Estimated by a model fitted to DFT

Compound  Functional  Remark  Result
tetragonal Sn(101) on cubic ScNiSb(110)  surrogate r2SCAN+rVV10  this method failed a lab check: work of separation  work per unit area to separate the interface into two free surfaces 1.5 J/m2
cubic VN(100) on orthorhombic SrSnO₃(010)  surrogate r2SCAN+rVV10  this method failed a lab check: work of separation  work per unit area to separate the interface into two free surfaces 2.3 J/m2
P63/mmc Ti2GaC(0001) on I4/mmm MoSi2(001)  surrogate r2SCAN+rVV10  -  work per unit area to separate the interface into two free surfaces 4.6 J/m2
Re(0001) bonded to baddeleyite-type ZrO₂(111)  surrogate r2SCAN+rVV10  this method failed a lab check: a work of adhesion's change between two substrates  reversible work per unit area to separate the interface into two free surfaces 1.6 J/m2
fcc Cu(111) on rhombohedral KNdS₂(101̄4)  surrogate r2SCAN+rVV10  this method failed a lab check: work of separation  work per unit area to separate the interface into two free surfaces 0.9 J/m2
rhombohedral KErS₂(0001) on rhombohedral SrCN₂(112̄0)  surrogate r2SCAN+rVV10  -  work per unit area to separate the interface into two free surfaces 0.3 J/m2
MgCu2-type NdPt₂(110) on cubic TiC(100)  surrogate r2SCAN+rVV10  -  work per unit area to separate the interface into two free surfaces 2.6 J/m2
Pnma BaCl2(001) on Pnma SrCaSi(001)  surrogate r2SCAN+rVV10  -  work per unit area to separate the interface into two free surfaces 1 J/m2
β-DyH₂(111) on orthorhombic RuAs₂(001)  surrogate r2SCAN+rVV10  this method failed a lab check: work of separation  work per unit area to separate the interface into two free surfaces 2.4 J/m2
L12 ScRh₃(111) on tetragonal CoSn₂(100)  surrogate r2SCAN+rVV10  -  work per unit area to separate the interface into two free surfaces 2.7 J/m2
cubic Rb₂TeCl₆(111) on rhombohedral BaTiF₆(112̄0)  surrogate r2SCAN+rVV10  -  work per unit area to separate the interface into two free surfaces 0.3 J/m2
D0a Cu₃Al(100) on cubic TmAu(111)  surrogate r2SCAN+rVV10  -  work per unit area to separate the interface into two free surfaces 2.6 J/m2
H-phase Ti₂AlN(0001) on A15 Nb₃Te(110)  surrogate r2SCAN+rVV10  -  work per unit area to separate the interface into two free surfaces 4.1 J/m2
tetragonal TiAl₃(001) on tetragonal Pt₂Si(112)  surrogate r2SCAN+rVV10  -  work per unit area to separate the interface into two free surfaces 3.6 J/m2
orthorhombic perovskite SrNbO₃(101) on cubic LaMg(100)  surrogate r2SCAN+rVV10  -  work per unit area to separate the interface into two free surfaces 2.9 J/m2
orthorhombic YGe₃(001) on trigonal La₂O₃(0001)  surrogate r2SCAN+rVV10  this method failed a lab check: work of separation  work per unit area to separate the interface into two free surfaces 1.1 J/m2
tetragonal Si₃Ge(112) [diamond structure (110)] on tetragonal Ga₂AsP(100) [zincblende (110)]  surrogate r2SCAN+rVV10  -  work per unit area to separate the interface into two free surfaces 2.6 J/m2
C15 PrPt₂(110) on rhombohedral LaAlO₃(112̄0)  surrogate r2SCAN+rVV10  this method failed a lab check: work of separation  work per unit area to separate the interface into two free surfaces 2 J/m2
rhombohedral Al₂O₃(011̄2) on SiO₂(100) (I4̄2d)  surrogate r2SCAN+rVV10  -  work per unit area to separate the interface into two free surfaces 2.1 J/m2
P-62m NaO(10-10) on R-3m NaScO2(10-14)  surrogate r2SCAN+rVV10  -  work per unit area to separate the interface into two free surfaces 1 J/m2
P-31m Ta2N(10-10) on Pnma SrCO3(101)  surrogate r2SCAN+rVV10  this method failed a lab check: work of separation  work per unit area to separate the interface into two free surfaces 1.3 J/m2
tetragonal MgSiAs₂(001) on cubic NbRuSb(100)  surrogate r2SCAN+rVV10  -  work per unit area to separate the interface into two free surfaces 2.3 J/m2
3C-Ag(110) on hexagonal BaAg₅(0001)  surrogate r2SCAN+rVV10  -  work per unit area to separate the interface into two free surfaces 1.9 J/m2
orthorhombic ZnCl₂(110) on rhombohedral KTbS₂(101̄1)  surrogate r2SCAN+rVV10  -  work per unit area to separate the interface into two free surfaces 0.6 J/m2